Estimated by a model fitted to DFT

Task: estimate the ML-HSE06 result for Li at an interstitial site and the Si_O substitutional defect on neighbouring sites in monoclinic HfO2.
Answer: defect-pair binding energy for Si_O(-1) + Li_i(+1) → Si_O–Li_i(0) 0.64 eV